{"formula": "LaPdAgAl₅", "sg": "Imm2", "xc": "ML-DFT-r2SCAN", "hydrostatic bulk modulus [GPa]": 92}
{"formula": "N₂H₂F₃KO₄Te", "sg": "P2₁/c", "xc": "ML-r2SCAN+rVV10", "hydrostatic bulk modulus [GPa]": 20}
{"formula": "La₂Sc₄In₁₁Pd", "sg": "P4/nmm", "xc": "ML-DFT-r2SCAN", "hydrostatic bulk modulus [GPa]": 67}
{"formula": "Al₂SeS₂", "sg": "I4₁md", "xc": "ML-r2SCAN+rVV10", "hydrostatic bulk modulus [GPa]": 32}